Machine-learning estimates, not calculations

formula	theory	remark	result
BaTe2(101) with a MnAs(10-10) overlayer	surrogate r²SCAN+rVV10	this method failed a lab check: work of separation	work of interfacial separation 1 J/m^2
TiSi2(001) (Fddd) with an YGa2(0001) overlayer	surrogate r²SCAN+rVV10	-	work of interfacial separation 2.5 J/m^2
P63/mmc Nb2AlC(0001) on Fddd TiSi2(001)	surrogate r²SCAN+rVV10	-	work of interfacial separation 4.7 J/m^2
TaNi3(010) with a hexagonal NbN(10-11) overlayer	surrogate r²SCAN+rVV10	-	work of interfacial separation 4.3 J/m^2
Nb3B2(111) with an Y2C3(110) overlayer	surrogate r²SCAN+rVV10	-	work of interfacial separation 3.3 J/m^2
Mo3Ga(100) with a NbGe2(10-10) overlayer	surrogate r²SCAN+rVV10	-	work of interfacial separation 4.4 J/m^2
P63mc Ru7B3(0001) on P4/mmm FeNi(100)	surrogate r²SCAN+rVV10	-	work of interfacial separation 5 J/m^2
film of Zn(0001) on Bi2O3(010)	surrogate r²SCAN+rVV10	this method failed a lab check: a work of adhesion's change between two substrates	work of separation (WoS) 0.5 J/m^2
AuI(001) with a ThN(100) overlayer	surrogate r²SCAN+rVV10	this method failed a lab check: work of separation	work of interfacial separation 1.1 J/m^2
BaSrTi2O6(100) [perovskite (110)] with a NbAs(103) overlayer	surrogate r²SCAN+rVV10	this method failed a lab check: work of separation	work of interfacial separation 1 J/m^2
AlWO4(20-1) with an Al(100) overlayer	surrogate r²SCAN+rVV10	this method failed a lab check: work of separation	work of interfacial separation 1.5 J/m^2
K2PtCl6(111) with a LaPb3(111) overlayer	surrogate r²SCAN+rVV10	this method failed a lab check: work of separation	work of interfacial separation 0.8 J/m^2
NaLuS2(10-14) with a KTaO3(110) overlayer	surrogate r²SCAN+rVV10	-	work of interfacial separation 0.8 J/m^2